Y4TaNb3O16 (P1), O vacancy / ML-DD-RSH-CAM (remark: further charges may be stable) / transition level above valence band (+1/0): 4.81 eV
BaPdSb (P-6m2) / ML-r²SCAN+rVV10 / plasma frequency: 4.19 eV
Co(0001) on MgF2(110) (rutile structure) / ML-r²SCAN+rVV10 with HSE06 band edges / electron barrier: 3.05 eV
Ge2TeS6 (P21/c) / ML-r²SCAN+rVV10 / predicted band gap: 1.82 eV
ZrAl3/AlGaN2(0001) / ML-r²SCAN with HSE06 band edges (remark: this method failed a lab check) / electron barrier: 1.26 eV
Ba2NbN3 (C2/c), (100) face / ML-r²SCAN+rVV10 / ionization energy: 2.33 eV
Cr2GaMoF11 (R32) / ML-r²SCAN+U+rVV10 / hole mass: 13.5 m_e
SrLi6Zn8Ag3Au2 (P31m) / ML-r2SCAN / plasma energy in r2SCAN: 5.55 eV
Ce4N3F (Cmmm) / ML-r2SCAN / predicted band gap: 0.00 eV
Cs2Na4LiV3Ag2O12 (P-1) / ML-G0W0 with spin-orbit coupling / predicted band gap: 4.86 eV
Tl2Sn3F8 (Cmmm), (131) face / ML-r²SCAN+U / surface energy: 0.14 J/m2
SrIr3P2 (C2/m) / ML-r2SCAN / predicted band gap: 0.00 eV
KDyTe2 (R-3m), (01-12) face, from the bulk band edges / ML-HSE06 (remark: 4f levels left out) / ionization energy: 4.91 eV
Ca2ScRuF10 (P-4c2) / ML-DD-r²SCANH / predicted band gap: 5.08 eV
NiTiO3 (R-3), (0001) surface / an ML model of the study of adsorption in HSE06+D4 (starting from r²SCAN's structures) / adsorption energy of OH by HSE06+D4: 1.38 eV
MgGa2O4 (Cm), (110) surface, from the bulk band edges / ML-HSE06 / ionization energy: 7.55 eV
yttrium monosilicate (Y2SiO5) (P21/c), N replacing O (N_O), in the growth that favours it most / ML-r²SCAN with HSE06 band edges (remark: further charges may be stable) / formation energy with Fermi level in mid gap: 1.29 eV
HfTe9W3Se3 (P-31m) / ML-r2SCAN / energy of formation: -0.35 eV/atom
a-(Ti0.66Hf0.34)O2 / ML-r²SCAN+rVV10 (remark: a learned potential made the glass) / formation energy: -3.45 eV/atom
a-N0.8Y0.2O1.5/InGaAs2 / ML-r²SCAN with hybrid band edges (remark: a learned potential made the glass; this method failed a lab check) / electron barrier: 2.84 eV
Al0.6875Ga0.3125As/In0.5Al0.5P on GaAs0.3125P0.6875(001) / ML-HSE06 with spin–orbit coupling (remark: this method failed a lab check) / hole barrier from the first layer into the second: 0.43 eV
IrSiS (P21/c), As replacing S (As_S), in the growth that favours it most / ML-r²SCAN with HSE06 band edges (remark: further charges may be stable) / formation energy with Fermi level in mid gap: 0.92 eV
mercuric selenide (HgSe) (P63mc), at 300 K / ML-r²SCAN+rVV10 / isotopically pure lattice thermal conductivity: 0.53 W/(m K)
Na3La3SnS8 (R-3m) / ML-r²SCAN+rVV10 / bulk modulus: 39.2 GPa
Sr2Zn9CoPW3N13 (Cm) / ML-r2SCAN (remark: without LO-TO splitting) / top optical phonon: 927 cm-1
SnO monolayer/Al(111) interface / ML-r²SCAN+rVV10 / unrelaxed work of separation: 0.46 J/m²
TiAlNi3GeSb2 (P-4), (111) surface / an ML model of the study of adsorption in HSE06 (starting from r²SCAN+rVV10's structures) / adsorption energy of O by HSE06: -0.86 eV
RbNiF3 (Pm-3m) / ML-r²SCAN+U / predicted band gap: 5.07 eV
CuZn(110) on a rock salt-structured TiN(001) substrate / ML-r²SCAN+rVV10 (remark: this method failed a lab check) / work of separation: 1.63 J/m²
K2CuSeS (P21/m) / ML-r²SCAN+rVV10 / energy of formation: -0.91 eV/atom
amorphous Ge24Sb15As14Te47 / ML-r2SCAN (remark: a learned potential made the glass) / static dielectric constant: 30.6
Pt(111) [Fm-3m]/SrBi2Ta2O9(100) [Cmc21] stack / ML-r²SCAN+rVV10 (remark: this method failed a lab check) / work of separation: 1.54 J/m²